Calculated results with some random noise added

litharge-type SnO, Cr on interstitial sites [0], unpaired electrons: 2 by approximate r2SCAN (remark: At the lowest form or the saddle a carrier is only weakly bound, and spreads over much of the supercell; If the spin changes on the way, to 4 unpaired electrons, the barrier in r2SCAN in the smaller cell could be as low as 1.52 eV) -> rate-limiting migration barrier (within the (0 0 1) plane) 1.93 eV
monoclinic HfO2 (space group P21/c), Y on the Hf sublattice paired with S at a site normally held by O at nearest-neighbour distance by approximate HSE06 (remark: a level of S_O–Y_Hf may be missing) -> reaction energy gain for S_O(0) + Y_Hf(-1) → S_O–Y_Hf(-1) 0.07 eV
bulk 2H-MoS2, Ti occupying one Mo site and the S monovacancy side by side by approximate HSE06 -> charge-neutral pair binding energy 0.29 eV
diamond, 1NN complex of the H_i defect with an interstitial C atom by approximate HSE06 -> binding energy (positive if they attract) (C_i(0) + H_i(0) → C_i–H_i(0)) 4.1 eV
beta-Ga2O3 (space group C2/m), titanium atom occupying a gallium site beside beryllium at a gallium site by approximate HSE06 (remark: the host may rearrange around Be_Ga–Ti_Ga(+2)) -> defect-pair binding energy for Be_Ga(+1) + Ti_Ga(+1) → Be_Ga–Ti_Ga(+2) -0.44 eV
tetragonal SrTiO3, V_Ti-H_i pair by approximate HSE06 (remark: sensitive to the host's soft mode; the perfect host can distort, which the reference lacks; v_Ti can rearrange into a lower defect) -> energy gain upon v_Ti(-4) + H_i(+1) → v_Ti–H_i(-3) 1.39 eV
diamond cubic Si, Bi_Si-Bi_Si pair by approximate HSE06 -> energy of the +1/0 transition above the valence band top 0.98 eV
wurtzite AlN (space group P63mc), Ti replacing an Al atom paired with a H_i interstitial by approximate HSE06 -> +2/0 level relative to the VBM 2.42 eV
alpha-quartz GeO2, substitutional B on the Ge sublattice by approximate HSE06 -> energy of the 0/-1 transition above the valence band top 1.67 eV
4H-SiC, B_C substitution paired with an extra, interstitial O atom by approximate HSE06 -> (+1/-1) level measured from the valence band maximum 2.08 eV
corundum (Al2O3), complex of substitutional calcium on the aluminum sublattice and a nitrogen atom occupying an oxygen site by approximate HSE06 (remark: the host may rearrange around Ca_Al–N_O(+2)) -> location of ε(+2/0) above the valence band edge 1.67 eV
wurtzite ZnO, gallium in place of one zinc atom beside copper at a zinc site by approximate HSE06 -> neutral binding energy -0.09 eV
zinc-blende GaP (space group F-43m), complex of the Ga vacancy and the P monovacancy at nearest-neighbour separation by approximate HSE06 -> ε(-2/-3) above the valence band maximum 1.58 eV
hafnon, HfSiO4, single N atom replacing O with Y on the Hf sublattice as its nearest neighbour by approximate HSE06 (remark: N_O–Y_Hf(+4) may not be converged; the host may rearrange around N_O–Y_Hf(+4); N_O(+5) may not be converged; the host may rearrange around N_O(+5)) -> reaction energy gain for N_O(+5) + Y_Hf(-1) → N_O–Y_Hf(+4) 1.87 eV
wurtzite GaN, Al_Ga-Fe_Ga pair by approximate HSE06 -> fixed-charge binding energy (q = -1) -0.21 eV
alpha-quartz SiO2, substitutional B on the Si sublattice next to Ge at a Si site by approximate HSE06 -> energy released by the reaction B_Si(0) + Ge_Si(0) → B_Si–Ge_Si(0) 0.04 eV